In₀.₂Ga₀.₈Sb (ML-estimated band gap: 0.52 eV)
# room-temperature ML-estimated band gap E_g for PtS₄Si
value = '1.1 electron volts'